ML-r2SCAN+rVV10 gives In$_{18}$Mg$_{14}$BaSe$_{14}$O$_{28}$ [P$\bar{1}$] a m$_e$* of 0.243 m₀. ML-DFT (r2SCAN) predicts that Ni$_3$Ba$_3$K$_4$F$_{16}$ [R3m] has a m$_e$* of 14.3 m₀. ML-r2SCAN+U gives SnTiSrSbO$_6$ [P$\bar{1}$] a m$_e$* of 1.59 m₀. ML-DFT (r2SCAN) predicts that CeAg3F7 [Cm] has a m$_e$* of 48 m₀. ML-r2SCAN+rVV10 predicts that Fr2RbEuCl6 [R-3m] has a m$_e$* of 13.7 m₀. ML-r2SCAN+rVV10 predicts that YSr$_3$Sb$_3$ [P2$_1$/c] has a m$_e$* of 1.34 m₀. ML-r2SCAN+U gives MoUNa$_2$O$_6$ [I4/mmm] a m$_e$* of 1.89 m₀. ML-DFT (r2SCAN) gives Pr2YNi2AsO11 [P-1] a m$_e$* of 2.72 m₀.